Machine-learning estimates, not calculations

| compound | symmetry | case | theory | result |
|---|---|---|---|---|
| Si2N2O | Cmc21 | Hf on Si's site next to P on N's site | ML-predicted HSE06 | complex binding energy with E_F at mid-gap -0.02 eV |
| diamond cubic Si | Fd-3m | substitutional Ga on the Si site with P substituting for Si as its nearest neighbour | ML-HSE06 | binding energy (positive if they attract) (between neutral defects) 1.93 eV |
| zinc-blende GaSb | - | Be_Ga-O_i complex | ML-HSE06 | defect-pair binding energy for Be_Ga(-1) + O_i(0) → Be_Ga–O_i(-1) 0.33 eV |
| CuAu-type InGaAs2 | - | Re_Ga substitutional defect with Te substituting for As as its nearest neighbour, an ordered alloy | ML-HSE06 | energy lowering upon pairing, Re_Ga(0) + Te_As(+1) → Re_Ga–Te_As(+1) 0.22 eV |
| periclase (MgO) | - | O vacancy paired with the O vacancy | ML-HSE06 | energy gain upon v_O(+1) + v_O(+1) → v_O–v_O(+2) -0.28 eV |
| alpha-GaN | - | interstitial Be next to interstitial Co | surrogate HSE06 | binding energy (positive if they attract) (Fermi level at mid-gap) -0.74 eV |
| cubic InP | F-43m | single Ga atom replacing P with Se on the P sublattice as its nearest neighbour | ML-HSE06 | stabilization energy of the pair in Ga_P(+1) + Se_P(+1) → Ga_P–Se_P(+2) -0.09 eV |
| zinc-blende GaP | F-43m | Mg_Ga substitution next to sodium substituting for gallium | ML-predicted HSE06 | binding energy (positive if they attract) (Mg_Ga(-1) + Na_Ga(-1) → Mg_Ga–Na_Ga(-2)) -0.14 eV |